ML-DD-RSH-CAM predicts that a chlorine substitutional on oxygen in CaO₂ [C2/c] (remark: further charges may be stable) has a (+/0) CTL above the VBM of 2.79 eV. ML-HSE predicts that an aluminum substitutional on magnesium in Li₂MgBr₄ [Cmmm] (remark: further charges may be stable) has a (+/0) CTL above the VBM of 4.35 eV. ML-DD-RSH-CAM gives an indium substitutional on beryllium in NaBeP [P4/nmm] (remark: further charges may be stable) a (+/0) CTL above the VBM of 1.81 eV. ML-r2SCAN+rVV10 with HSE06 band edges gives a chlorine substitutional on oxygen in C₉H₇NO₄Zn [C2/c] (remark: further charges may be stable) a (+/0) CTL above the VBM of 2.91 eV. ML-HSE predicts that a selenium-on-arsenic antisite in CaAs₂Se₄ [C2] (remark: further charges may be stable) has a (+/0) CTL above the VBM of 0.72 eV. ML-r2SCAN with HSE06 band edges gives P on N's site in Ca(N3)2 [Fddd] (remark: further charges may be stable) a (+/0) CTL above the VBM of 1.19 eV. ML-HSE gives an aluminum substitutional on silicon in Sr₄SiN₄ [P2₁/c] (remark: further charges may be stable) a (+/0) CTL above the VBM of 0.32 eV. ML-HSE predicts that interstitial tellurium in ScAlTe₃ [Cmc2₁] (remark: further charges may be stable) has a (+/0) CTL above the VBM of 0.23 eV. ML-HSE gives interstitial hydrogen in stannite Cu₂HgSnS₄ (remark: further charges may be stable) a (+/0) CTL above the VBM of 0.68 eV. ML-HSE predicts that an iodine substitutional on tellurium in Cu₁₀Te₄S₁₃ [Cm] (remark: further charges may be stable) has a (+/0) CTL above the VBM of 0.64 eV. ML-r2SCAN with HSE06 band edges gives Se on Pt's site in Zn9BiPt3Se14 [P212121] (remark: further charges may be stable) a (+/0) CTL above the VBM of 0.35 eV. ML-r2SCAN with HSE06 band edges predicts that P on Si's site in Tb3CuSiSe7 [P63] (remark: further charges may be stable; 4f levels left out) has a (+/0) CTL above the VBM of 1.68 eV.